Properties predicted by machine learning for known or invented materials.

With ML-r2SCAN meta-GGA, we obtain for a-SiO2/(Ge,Y)O_x/a-HfO2 (Ge:Y = 75:25 in the interlayer) (remark: a learned potential made the glass; this method failed a lab check; the HfO2 is largely crystalline) a V_t shift of -0.118 V.
With ML-r2SCAN meta-GGA, we obtain for amorphous SiO2/HfO2 with an oxide layer of 75% Th and 25% Mg (remark: a learned potential made the glass; this method failed a lab check; the HfO2 is largely crystalline) a V_t shift of -0.387 V.
Calculations on a-SiO2/(Ho,Al)O_x/a-HfO2 (Ho:Al = 75:25 in the interlayer) with ML-r2SCAN meta-GGA (remark: a learned potential made the glass; this method failed a lab check; the HfO2 is largely crystalline) yield a V_t shift of -0.263 V.
Calculations on a-SiO2/(Sr,Pa)O_x/a-HfO2 (Sr:Pa = 75:25 in the interlayer) with ML-r2SCAN meta-GGA (remark: a learned potential made the glass; this method failed a lab check; the HfO2 is largely crystalline) yield a V_t shift of -0.856 V.
With ML-r2SCAN meta-GGA, we obtain for a-SiO2/(Sr,Ti)O_x/a-HfO2 (Sr:Ti = 50:50 in the interlayer) (remark: a learned potential made the glass; this method failed a lab check; the HfO2 is largely crystalline) a V_t shift of -0.628 V.
Calculations on amorphous SiO2/HfO2 with an oxide layer of 50% In and 50% V with ML-r2SCAN meta-GGA (remark: a learned potential made the glass; this method failed a lab check; the HfO2 is largely crystalline) yield a V_t shift of -0.144 V.
Calculations on amorphous SiO2/HfO2 with an oxide layer of 75% Al and 25% Ag with ML-r2SCAN meta-GGA (remark: a learned potential made the glass; this method failed a lab check; the HfO2 is largely crystalline) yield a V_t shift of -0.351 V.
With ML-r2SCAN meta-GGA, we obtain for a-SiO2/(Sc,Ba)O_x/a-HfO2 (Sc:Ba = 75:25 in the interlayer) (remark: a learned potential made the glass; this method failed a lab check; the HfO2 is largely crystalline) a V_t shift of -0.560 V.
Calculations on amorphous SiO2/HfO2 with an oxide layer of 75% Tc and 25% Ga with ML-r2SCAN meta-GGA (remark: a learned potential made the glass; this method failed a lab check; the HfO2 is largely crystalline) yield a V_t shift of -0.117 V.
With ML-r2SCAN meta-GGA, we obtain for a-SiO2/(Rb,Ge)O_x/a-HfO2 (Rb:Ge = 75:25 in the interlayer) (remark: a learned potential made the glass; this method failed a lab check; the HfO2 is largely crystalline) a V_t shift of -1.631 V.
Calculations on an amorphous SiO2/HfO2 gate stack with 3.6×10¹⁴ cations/cm² in its BeO_x dipole layer with ML-r2SCAN meta-GGA (remark: a learned potential made the glass; this method failed a lab check; the HfO2 is largely crystalline) yield a V_t shift of 0.054 V.
Calculations on a-SiO2/(Ca,Lu)O_x/a-HfO2 (Ca:Lu = 75:25 in the interlayer) with ML-r2SCAN meta-GGA (remark: a learned potential made the glass; this method failed a lab check; the HfO2 is largely crystalline) yield a V_t shift of -0.737 V.
Calculations on a-SiO2/(Y,Ce)O_x/a-HfO2 (Y:Ce = 75:25 in the interlayer) with ML-r2SCAN meta-GGA (remark: a learned potential made the glass; this method failed a lab check; the HfO2 is largely crystalline) yield a V_t shift of -0.442 V.
Calculations on a-SiO2/(P,Sr)O_x/a-HfO2 (P:Sr = 50:50 in the interlayer) with ML-r2SCAN meta-GGA (remark: a learned potential made the glass; this method failed a lab check; the HfO2 is largely crystalline) yield a V_t shift of -0.692 V.
Calculations on a-SiO2/(Be,P)O_x/a-HfO2 (Be:P = 75:25 in the interlayer) with ML-r2SCAN meta-GGA (remark: a learned potential made the glass; this method failed a lab check; the HfO2 is largely crystalline) yield a V_t shift of 0.016 V.
With ML-r2SCAN meta-GGA, we obtain for a-SiO2/(Nb,Bi)O_x/a-HfO2 (Nb:Bi = 75:25 in the interlayer) (remark: a learned potential made the glass; this method failed a lab check; the HfO2 is largely crystalline) a V_t shift of -0.341 V.